# Estimates from a network trained on simulations for known or invented materials

glassy Se57Te27Ga16 | an ML model of a learned potential | specific mass: 4.87 g/cm³
orthorhombic copper zinc germanium sulfide (space group Pmn2_1), N incorporated on the S sublattice | ML-r2SCAN with HSE06 band edges (remark: further charges may be stable) | acceptor ionization energy (1-/0): 0.54 eV
rhombohedral RbHf3NbN5 (space group R3m) | ML-r²SCAN | incompressibility: 183 GPa
Ge0.875Sn0.125/Si0.28125Ge0.71875 on ZnS0.4Te0.6(110) | ML-HSE06 + SOC (remark: this method failed a lab check) | valence-band offset (first layer minus the second layer): 0.18 eV
Zr6Ta12Bi3Au4C9 (space group R3m) | ML-r²SCAN | incompressibility: 162 GPa
monoclinic Be2BGeSiN5 (space group P2_1) | ML-r²SCAN | incompressibility: 250 GPa
CdSe(0001)/TaB interface | ML-r2SCAN with HSE06 band edges (remark: this method failed a lab check) | ΦBn: -0.43 eV
triclinic Mg2PtSn2 (space group P-1) | ML-r²SCAN | plasma frequency ωp: 4.35 eV
amorphous Si65Zn21Al14 oxide | ML-r2SCAN+rVV10 (remark: a learned potential made the glass) | energy of formation: -2.76 eV/atom
orthorhombic TlAu2InTe4 (space group I222) | ML-GW (G₀W₀@r2SCAN) | estimated band gap: 1.17 eV
amorphous Si47Ta29Y24 oxynitride with 30% N | an ML model of a learned potential | specific mass: 5.09 g/cm³
Li2ZnGeS4 (space group Pc), (010) surface | ML-r²SCAN | surface formation energy: 0.37 J m-2
In0.0625Al0.5Ga0.4375N/In0.125Al0.25Ga0.625N heterojunction (substrate: AlN(0001)) | ML-HSE06 + SOC (remark: this method failed a lab check) | conduction-band offset (second layer minus the first layer): -0.49 eV
Li6OsN4 (space group P42/nmc), (100) surface | ML-r2SCAN+rVV10 | surface formation energy: 0.95 J m-2
Ba3Ga8Sb6O24 (space group P2/c) | ML-r²SCAN | formation energy from the elements: -2.04 eV/atom
monoclinic TaVO3F4 (space group Cc), (010) surface plane | ML-r²SCAN | surface formation energy: 0.40 J m-2
Ga7AlSb8 (space group F-43m), Al and Ga on each other's sites, charge: 0 | ML-r2SCAN+rVV10 | formation energy of a close antisite pair: -0.04 eV
cubic NaSb3O3 (space group Pm-3m), (211) surface plane | ML-r²SCAN | surface formation energy: 0.10 J m-2
cubic CdS(110) contacted by cubic YZn(100) | ML-r2SCAN+rVV10 with HSE06 band edges (remark: this method failed a lab check) | ΦBn: -0.08 eV
InGaAs (In fraction 0.125)/ZnSSe (Se fraction 0.75) heterojunction (substrate: InP(001)) | ML-HSE06 + SOC (remark: this method failed a lab check) | valence-band offset (first layer minus the second layer): 0.87 eV
Ba2IrSi (space group R3m) | ML-r²SCAN | formation energy from the elements: -0.56 eV/atom
BaMnO2 (space group P4/mmm) | ML-r2SCAN0 (remark: without LO-TO splitting) | maximum zone-center phonon frequency (no LO-TO splitting): 449 1/cm
monoclinic Si2ZrCl8 (space group C2/c) | ML-r2SCAN+U+rVV10 | CBM effective mass: 8.7 mₑ
monolayer phosphorene contacted by Zn(0001) | ML-r2SCAN+rVV10 with HSE06 band edges (remark: this method failed a lab check) | ΦBn: 0.35 eV
glassy SiO2-ZrO2-La2O3 (molar ratio 78.9:15.8:5.3) | ML-r2SCAN with HSE06's shift (remark: a learned potential made the glass; this method failed a lab check) | estimated Eg (Tauc): 6.05 eV
trigonal MgBr2(0001)/orthorhombic CsS(101) interface, lattice match 2 | ML-r2SCAN+rVV10 with HSE06 band edges | valence-band offset (film minus the substrate): -4.30 eV
glassy S69As31 | an ML model of a learned potential | specific mass: 2.74 g/cm³
K3Zn2NiF9 (space group P-3m1) | ML-r2SCAN+U | CBM effective mass: 4.3 mₑ
CaHfO3/Y0.5Bi0.5ScO3 heterojunction (substrate: GdScO3(001)) | an ML model of a dielectric-dependent hybrid + SOC (remark: this method failed a lab check) | valence-band offset (first layer minus the second layer): -1.38 eV
rhombohedral Sr2BiIn3O8 (space group R3m), native In interstitial | ML-r2SCAN with HSE06 band edges (remark: further charges may be stable) | ε(0/1+) − Ev: 2.74 eV
glassy Se47As38Nb15 | ML-r2SCAN with HSE06's shift (remark: a learned potential made the glass; this method failed a lab check) | estimated Eg (Tauc): 1.36 eV
tetragonal barium orthogermanate (space group I4/mmm) | ML-r2SCAN, without spin-orbit coupling, over all directions | CBM effective mass: 0.42 mₑ